Estimates from a network trained on simulations for real and hypothetical materials (not simulated directly)

| formula | symmetry | system | method | formation enthalpy [eV] |
|---|---|---|---|---|
| orthorhombic BeTeSe$_3$ | Pnma | neutral missing Se atom, Se-rich | ML-r2SCAN+rVV10 | 1.0 |
| Mg6Ag3Zn | P21/m | neutral Zn vacancy, Zn-rich | ML-DFT (LDA) | 0.5 |
| hexagonal MnInAs | P$\bar{6}$2m | neutral missing Mn atom, Mn-rich | ML-DFT-r2SCAN | 0.4 |
| tetragonal Hf$_2$IrSb$_2$ | I4/mmm | neutral missing Sb atom, Sb-rich | ML-DFT-r2SCAN | 1.7 |
| monoclinic La$_4$As$_5$ | C2/m | neutral missing As atom, As-rich | ML-DFT-r2SCAN | 1.0 |
| orthorhombic barium digermanate | Pnma | neutral missing O atom, O-rich | ML-DFT-r2SCAN | 3.2 |
| InSiTe | C2/m | neutral Te vacancy, Te-rich | ML-r2SCAN+rVV10 | 1.9 |
| PaNBr | P4/nmm | neutral N vacancy, N-rich | ML-r2SCAN+rVV10 | 4.4 |
| tetragonal SrAg$_2$Pt$_2$ | I4/mmm | neutral missing Ag atom, Ag-rich | ML-DFT-r2SCAN | 0.6 |
| rhombohedral BSCN | R3m | neutral missing S atom, S-rich | ML-DFT-r2SCAN | 3.0 |
| Y6WO12 | R-3 | neutral Y vacancy, Y-rich | ML-DFT-r2SCAN | 13.5 |
| monoclinic Na$_3$Ca$_2$PaS$_6$ | C2/m | neutral missing S atom, S-rich | ML-DFT-r2SCAN | 4.6 |
| rhombohedral InIrS$_3$ | R3m | neutral missing S atom, S-rich | ML-DFT-r2SCAN | 2.1 |
| cubic tantalum carbide | Fm$\bar{3}$m | neutral missing Ta atom, Ta-rich | ML-DFT-r2SCAN | 3.4 |
| orthorhombic FrVTeO$_6$ | Imma | neutral missing O atom, O-rich | ML-r2SCAN+U | 1.6 |
| NaNbO3 | P4/mbm | neutral O vacancy, O-rich | ML-DFT-HSE06 | 4.8 |
| monoclinic RaSiO$_3$ | C2/c | neutral missing Si atom, Si-rich | ML-DFT-r2SCAN | 12.3 |
| orthorhombic LaNiCu | Cmcm | neutral missing La atom, La-rich | ML-DFT-r2SCAN | 2.9 |
| SrMgNb3Hg4O10 | P4/mmm | neutral O vacancy, O-rich | ML-DFT-r2SCAN | 4.3 |
| monoclinic scandium pyrogermanate | C2/m | neutral missing O atom, O-rich | ML-DFT-HSE06 | 3.3 |
| tetragonal Ca$_2$NiCoN$_2$ | P4$_2$/mnm | neutral missing N atom, N-rich | ML-DFT-r2SCAN | 3.4 |
| tetragonal Sr$_9$In$_4$N | I4/m | neutral missing In atom, In-rich | ML-DFT-r2SCAN | 1.3 |
| triclinic Cu$_{25}$As$_2$Se$_{10}$ | P1 | neutral missing Cu atom, Cu-rich | ML-DFT-r2SCAN | -0.4 |
| monoclinic Pr$_6$Gd$_3$BeP$_2$C$_3$ | C2/m | neutral missing C atom, C-rich | ML-DFT-r2SCAN | 0.7 |
| cubic In$_6$Rh$_7$Ga$_{16}$ | Fm$\bar{3}$m | neutral missing Ga atom, Ga-rich | ML-DFT-r2SCAN | 0.5 |
| tetragonal Ni$_2$Pt$_3$ | P4/m | neutral missing Pt atom, Pt-rich | ML-DFT-r2SCAN | 1.5 |
| Sr3V2O8 | Cmce | neutral V vacancy, V-rich | ML-DFT-r2SCAN | 13.0 |
| trigonal YSbSe$_4$ | P$\bar{3}$m1 | neutral missing Y atom, Y-rich | ML-r2SCAN+rVV10 | 7.3 |
| orthorhombic Sc$_2$Cu$_3$Ga$_5$ | Cmc2$_1$ | neutral missing Sc atom, Sc-rich | ML-DFT-r2SCAN | 2.7 |
| rhombohedral mercury titanate | R$\bar{3}$c | neutral missing O atom, O-rich | ML-DFT-r2SCAN | 2.6 |
| monoclinic CrRhIr$_3$ | Cm | neutral missing Cr atom, Cr-rich | ML-DFT-r2SCAN | 2.6 |
| monoclinic manganese oxyhydroxide | P2$_1$/c | neutral missing O atom, O-rich | ML-r2SCAN+U | 3.3 |